At the ML-r²SCAN+rVV10 with HSE06 band edges level, a Fe3Al2Si4 (010)/BaCO3 (101) stack (remark: this method failed a lab check) shows a Schottky barrier height for electrons of 1.58 eV.
According to ML-r²SCAN+rVV10 with HSE06 band edges, I4/mmm Gd2BiO2(101) on Fm-3m SrO(100) (remark: this method failed a lab check; 4f levels left out) has a Schottky barrier height for electrons of 1.72 eV.